Neural-network predictions for known or invented materials (not simulated directly):

Calculations on a native N interstitial (N_i) in CdHfN2 in Pna21, orthorhombic with ML-r2SCAN with HSE06 band edges (remark: further charges may be stable) yield a transition level above valence band (+1/0) of 1.23 eV.
Calculations on an Y-for-Ga substitution (YGa) in Ag2Ga2Te3O in C2, monoclinic with ML-HSE06 hybrid DFT (remark: further charges may be stable) yield a transition level above valence band (+1/0) of 0.17 eV.
Calculations on a vacant Cr site (VCr) in Ba3CrNb32O56 in Pm, monoclinic with ML-HSE06 hybrid DFT (remark: further charges may be stable) yield a transition level above valence band (+1/0) of 0.33 eV.
With ML-HSE06 hybrid DFT, we obtain for antisite Be on the Ge sublattice (BeGe) in ZnBeGe2N4 in I-4, tetragonal (remark: further charges may be stable) a transition level above valence band (+1/0) of 0.44 eV.
With ML-HSE06 hybrid DFT, we obtain for Zr on Y's site in YCuOSe in P4/nmm (remark: further charges may be stable) a transition level above valence band (+1/0) of 1.83 eV.
Calculations on a P-for-S substitution (PS) in SiSeS in C2/m, monoclinic with ML-HSE06 hybrid DFT (remark: further charges may be stable) yield a transition level above valence band (+1/0) of 0.67 eV.
Calculations on a Ca-for-Rb substitution (Ca_Rb) in RbDyVCdSe5 in I-4m2, tetragonal with ML-DD-RSH-CAM (remark: further charges may be stable; 4f levels left out) yield a transition level above valence band (+1/0) of 1.51 eV.
With ML-HSE06 hybrid DFT, we obtain for a vacant Pa site (Va_Pa) in Na9Pa3V2Ag6F40 in P3, trigonal (remark: further charges may be stable) a transition level above valence band (+1/0) of 0.34 eV.
Calculations on Al vacancy in AlNbO4 in Cm with ML-HSE06 hybrid DFT (remark: further charges may be stable) yield a transition level above valence band (+1/0) of 1.41 eV.
Calculations on a Ru-for-Sc substitution (RuSc) in Sc2O3 (scandium sesquioxide) in C2/m, monoclinic with ML-HSE06 hybrid DFT (remark: further charges may be stable) yield a transition level above valence band (+1/0) of 2.31 eV.
With ML-r2SCAN+rVV10 with HSE06 band edges, we obtain for antisite Te on the B sublattice (TeB) in Cu2InBTe4 in I-4, tetragonal (remark: further charges may be stable) a transition level above valence band (+1/0) of 0.35 eV.
Calculations on interstitial Ge in Ge(SiO3)2 in P21/c with ML-HSE06 hybrid DFT (remark: further charges may be stable) yield a transition level above valence band (+1/0) of 4.04 eV.
Calculations on a native Si interstitial (Si_i) in CdIn2SiAs4 in I-4, tetragonal with ML-r2SCAN+rVV10 with HSE06 band edges (remark: further charges may be stable) yield a transition level above valence band (+1/0) of 0.77 eV.
With ML-r2SCAN+rVV10 with HSE06 band edges, we obtain for I on Te's site in MgTe2 in Pa-3 (remark: further charges may be stable) a transition level above valence band (+1/0) of 0.54 eV.
Calculations on a Si-for-Zn substitution (SiZn) in ordered ZnTe0.75S0.25 in P-43m, cubic with ML-r2SCAN+rVV10 with HSE06 band edges (remark: further charges may be stable) yield a transition level above valence band (+1/0) of 1.12 eV.
With ML-r2SCAN with HSE06 band edges, we obtain for a Mn-for-Nd substitution (MnNd) in NdOCl (neodymium oxide chloride) in P4/nmm, tetragonal (remark: further charges may be stable; 4f levels left out) a transition level above valence band (+1/0) of 1.66 eV.
Calculations on a vacant Ge site (VGe) in BaGe2O2N2 in Pbcn, orthorhombic with ML-r2SCAN with HSE06 band edges (remark: further charges may be stable) yield a transition level above valence band (+1/0) of 1.99 eV.
Calculations on a Cl-for-O substitution (ClO) in Ca3SnO in Pm-3m, cubic with ML-HSE06 hybrid DFT (remark: further charges may be stable) yield a transition level above valence band (+1/0) of 0.27 eV.
With ML-r2SCAN with HSE06 band edges, we obtain for a Sb-for-Ge substitution (SbGe) in ordered Ge0.4375Si0.5625 in Pm, monoclinic (remark: further charges may be stable) a transition level above valence band (+1/0) of 0.95 eV.
Calculations on a vacant S site (VS) in MgZrS3 in R-3, rhombohedral with ML-HSE06 hybrid DFT (remark: further charges may be stable) yield a transition level above valence band (+1/0) of 2.30 eV.
With ML-HSE06 hybrid DFT, we obtain for an interstitial H atom (H_i) in Cu2CdSnTe3S in Cm, monoclinic (remark: further charges may be stable) a transition level above valence band (+1/0) of 0.67 eV.
With ML-r2SCAN with HSE06 band edges, we obtain for antisite Ge on the Al sublattice (GeAl) in InAlGeS4 in I-4, tetragonal (remark: further charges may be stable) a transition level above valence band (+1/0) of 1.52 eV.
Calculations on a F-for-Te substitution (FTe) in InSiTe3 in P-31m, trigonal with ML-DD-RSH-CAM (remark: further charges may be stable) yield a transition level above valence band (+1/0) of 1.04 eV.
With ML-HSE06 hybrid DFT, we obtain for a Pm-for-Ca substitution (PmCa) in CaAgSb in Pnma, orthorhombic (remark: further charges may be stable; 4f levels left out) a transition level above valence band (+1/0) of 0.35 eV.